Machine-learning estimates, not calculations

| Crystal | Space group | Case | Method | Remark | Result |
|---|---|---|---|---|---|
| ZnTe | - | diffusion of interstitial C, q = +2 | ML-predicted HSE | - | migration barrier 0.85 eV |
| CaF2 | Fm-3m | K migration by the interstitial mechanism, fluorite-type, charge +1 | ML-estimated r²SCAN | - | migration barrier 2.04 eV |
| 4H-SiC | - | Cl_Si–Sc_Si pair | estimated HSE | - | pair binding energy (positive = bound) for Cl_Si^{3+} + Sc_Si^{1-} ⇌ (Cl_Si-Sc_Si)^{2+} 1.55 eV |
| corundum Al2O3 | - | diffusion of interstitial W, q = +6 | ML-estimated HSE | - | migration barrier 4.91 eV |
| bixbyite In2O3 | - | C_In–H_i pair | surrogate HSE | - | pair binding energy (positive = bound) for neutral defects 1.32 eV |
| α-quartz SiO2 | P3_221, trigonal | Al_Si–Ca_Si pair | ML-HSE | - | pair binding energy (positive = bound) for Al_Si^{0} + Ca_Si^{0} ⇌ (Al_Si-Ca_Si)^{0} 1.92 eV |
| bixbyite Sc2O3 | - | Zr_Sc–Cl_i pair | surrogate HSE | - | pair binding energy (positive = bound) for Zr_Sc^{1-} + Cl_i^{1-} ⇌ (Zr_Sc-Cl_i)^{2-} 0.49 eV |
| 2H-MoS2 | P6_3/mmc, hexagonal | v_Mo–S_i pair | ML-estimated HSE | - | pair binding energy (positive = bound) for v_Mo^{1-} + S_i^{0} ⇌ (v_Mo-S_i)^{1-} 2.51 eV |
| GaN | - | complex formed by substitutional La on the Ga site and a vanadium interstitial | surrogate HSE | - | pair binding energy (positive = bound) for EF at the VBM 0.23 eV |
| wurtzite AlN | P63mc | C on N's site next to La on Al's site | estimated HSE | shallow levels aren't counted | (1-/0) charge transition level above the VBM 2.56 eV |
| monoclinic ZrO2 | - | Al_Zr–O_i pair | ML-predicted HSE | - | pair binding energy (positive = bound) for Al_Zr^{1-} + O_i^{0} ⇌ (Al_Zr-O_i)^{1-} 0.55 eV |
| Si | - | Na_Si–P_Si pair | estimated HSE | - | pair binding energy (positive = bound) for Na_Si^{1-} + P_Si^{1+} ⇌ (Na_Si-P_Si)^{0} 1.28 eV |
| c-BN | - | Ba_B–Ca_B pair | ML-estimated HSE | - | pair binding energy (positive = bound) for Ba_B^{1+} + Ca_B^{0} ⇌ (Ba_B-Ca_B)^{1+} 1.88 eV |
| cubic Y2O3 | Ia-3, cubic | Mg_Y–Zn_Y pair | estimated HSE | - | pair binding energy (positive = bound) for neutral defects 0.95 eV |
| GaP | - | Re–vacancy pair moving on the Ga sublattice, q = +1 | ML-r²SCAN | - | migration barrier 2.55 eV |
| anatase TiO2 | I4_1/amd, tetragonal | Cl_O–Fe_i pair | ML-predicted HSE | shallow levels aren't counted | (3+/4+) charge transition level above the VBM 1.45 eV |
| monoclinic HfO2 | - | As_Hf–La_Hf pair | ML-HSE | - | pair binding energy (positive = bound) for EF at the CBM -0.19 eV |
| ceria (CeO2) | Fm-3m, cubic | Li_Ce–P_O pair | surrogate HSE | - | pair binding energy (positive = bound) for neutral defects 5.4 eV |
| cubic diamond (C) | - | Se_C–Si_C pair | ML-predicted HSE | shallow levels aren't counted | (0/1+) charge transition level above the VBM 3.26 eV |
| β-Si3N4 | P63/m | C on Si's site next to S on N's site | ML-predicted HSE | shallow levels aren't counted | (3-/1-) charge transition level above the VBM 4.89 eV |
| α-quartz GeO2 | P3_121, trigonal | Mg_Ge–P_Ge pair | ML-estimated HSE | - | pair binding energy (positive = bound) for Mg_Ge^{1-} + P_Ge^{1+} ⇌ (Mg_Ge-P_Ge)^{0} 1.45 eV |
| ZnGaInO4 | P2/m, monoclinic | Se_O–Ti_In pair, atomically ordered alloy | estimated HSE | - | pair binding energy (positive = bound) for Se_O^{0} + Ti_In^{1+} ⇌ (Se_O-Ti_In)^{1+} 0.04 eV |
| CuAu-I ordered GaInAs2 | P-4m2, tetragonal | Lu_In–P_In pair, atomically ordered alloy | ML-HSE | - | pair binding energy (positive = bound) for neutral defects 0.21 eV |
| AlAs | - | diffusion of interstitial Zr, q = 0 | surrogate r²SCAN | - | migration barrier 1.86 eV |